| crystal | symmetry | case | theory | remark | result |
|---|---|---|---|---|---|
| non-crystalline tantalum silicon aluminum oxide (Ta₀.₅₃Si₀.₂₇Al₀.₂O₂.₁₆₅) | - | - | ML-DFT-r2SCAN | a learned potential made the glass | low-frequency dielectric constant 10.1 |
| BaIrB | P2₁3, cubic | - | ML-DFT-r2SCAN | - | B_0 90 GPa |
| Bi₂Se₃(0001) (R3̄m)/K₃AuO(110) (Pm3̄m) stack | - | - | ML-r2SCAN+rVV10 | this method failed a lab check | W_sep 0.43 J/m² |
| Ba3MoAs4 | Pbca | - | ML-r2SCAN+rVV10 | - | hole effective mass 1.69 m_0 |
| Fe₃Rh₂B₂(311) surface | Cmmm, orthorhombic | - | ML-DFT-r2SCAN | - | work function Φ 4.81 eV |
| CsPt₂In | C2/c, monoclinic | interchange of one Pt atom and one Cs atom, charge: 0 | ML-DFT-r2SCAN | - | formation energy of a close antisite pair 3.11 eV |
| Fr₃Cs₂AgPt₃F₁₈ | P1̄, triclinic | - | ML-DFT-r2SCAN | - | electron effective mass 9.5 m_0 |
| LiCa₅AlSi₂Sb₄H₄ | P4̄2m, tetragonal | - | ML-r2SCAN+rVV10 | - | estimated electronic band gap 0.50 eV |
| TiVGeC(112̄0) surface | P6̄m2, hexagonal | - | an ML model of the study of adsorption in HSE06+D4 (starting from r2SCAN's structures) | - | H* adsorption energy ΔE_ads (hybrid DFT, HSE06+D4) -0.70 eV |
| Mg₂TiTe₄ | P4₁22, tetragonal | interstitial Mg (Mgᵢ) diffusion, ion charge: 2, path: the easiest | ML-HSE06 on a learned potential's paths | - | migration energy ΔE_m 0.39 eV |
| Ce₇Cu₂O₁₆ | P31m, trigonal | - | ML-r2SCAN+U and HSE06 | - | ε_∞ 5.63 |
| InGaP (In fraction 0.9375)/In₀.₆₂₅Al₀.₃₇₅As₀.₈₇₅P₀.₁₂₅ heterojunction, strained to In₀.₂₅Al₀.₇₅Sb (001) | - | - | ML-HSE06 with spin–orbit coupling | this method failed a lab check | conduction band lineup (In₀.₆₂₅Al₀.₃₇₅As₀.₈₇₅P₀.₁₂₅ measured from In₀.₉₃₇₅Ga₀.₀₆₂₅P) 0.10 eV |
| AlSb/InP heterojunction, strained to InP (001) | - | - | ML-HSE06 with spin–orbit coupling | this method failed a lab check | valence band lineup (AlSb measured from InP) 0.90 eV |
| Ca3TeO6 | R-3 | (01-12) surface | ML-DFT-r2SCAN | - | surface formation energy 1.15 J/m² |
| ZrSbAs | P4/nmm | - | ML-DFT-HSE06 | - | estimated electronic band gap 0.00 eV |
| non-crystalline titanium aluminum silicon oxide (Ti₀.₅₁Al₀.₂₇Si₀.₂₂O₁.₈₆₅) | - | - | ML-DFT-HSE06 | a learned potential made the glass | estimated band gap E_g including band-tail states 4.18 eV |
| H₁₀C₁₃N₃OF | P1̄, triclinic | - | ML-r2SCAN+rVV10 | - | electron effective mass 6.3 m_0 |
| P63/mcm Hf5Ge3(0001) on Fm-3m Cu(110), fit 2 | - | - | ML-r2SCAN+rVV10 | this method failed a lab check | W_sep 3.66 J/m² |
| Pnma YF3(111) on Cm ScAl3N4(010) [wurtzite (11-20)] | - | - | ML-r2SCAN+rVV10 with HSE06 band edges | - | valence band lineup (YF₃ measured from ScAl₃N₄) -4.42 eV |
| Ac₇Ge₅H₃₅Ir₄Os₇ | Cmcm, orthorhombic | - | ML-DFT-r2SCAN | - | electron effective mass 1.26 m_0 |
| amorphous As40Mo15Ti45 | - | - | ML-r2SCAN+rVV10 | a learned potential made the glass | E-modulus 122 GPa |
| NdCo₃Ga₂ | P6/mmm, hexagonal | - | ML-DFT-r2SCAN | - | plasma frequency 2.79 eV |
| Sn₂Au₄ZnIn | R3̄m, rhombohedral | - | ML-DFT-r2SCAN | - | estimated electronic band gap 0.00 eV |
| Ga₂In₂GeSb₂Te(203̄) surface | C2, monoclinic | - | ML-r2SCAN+rVV10 | - | IP 4.78 eV |
| Sc₆As₅S(100) surface | C2/m, monoclinic | - | ML-DFT (LDA) | - | work function Φ 4.06 eV |
| Rh(001) on Ti-ended Ti3SiC2(0001) (312 MAX structure) | - | - | ML-r2SCAN+rVV10 | this method failed a lab check | W_sep 6.29 J/m² |
| non-crystalline (Si₀.₆₉Hf₀.₂₂Zr₀.₀₉)O₂ | - | - | ML-r2SCAN with HSE06's shift | a learned potential made the glass; this method failed a lab check | estimated Tauc-plot optical bandgap 6.00 eV |
| β-Al0.75In0.25GaO3/β-Al1.25In0.25Ga0.5O3 on β-Al0.25In0.25Ga1.5O3(010) | - | - | an ML model of a dielectric-dependent hybrid with spin–orbit coupling | this method failed a lab check | conduction band lineup (β-Al₁.₂₅In₀.₂₅Ga₀.₅O₃ measured from β-Al₀.₇₅In₀.₂₅GaO₃) 0.22 eV |
| YSiO₄ | Cmce, orthorhombic | - | ML-DFT-r2SCAN | - | formation energy from the elements -3.06 eV atom⁻¹ |
| largely disordered NiZn on amorphous HfO2 with 4.5 O/nm² between them | - | - | ML-DFT-r2SCAN | a learned potential made the glass; this method failed a lab check | effective work function (EWF) 4.81 eV |
| LaGa0.75Sc0.25O3/SrZrO3 on SrTiO3(001) | - | - | an ML model of a dielectric-dependent hybrid with spin–orbit coupling | this method failed a lab check | conduction band lineup (SrZrO₃ measured from LaGa₀.₇₅Sc₀.₂₅O₃) -1.05 eV |
| amorphous SiO₂/HfO₂ with a mixed-oxide dipole layer (75% Nb, 25% B) | - | - | ML-DFT-r2SCAN | a learned potential made the glass; this method failed a lab check; the HfO2 is largely crystalline | Vth change -0.222 V |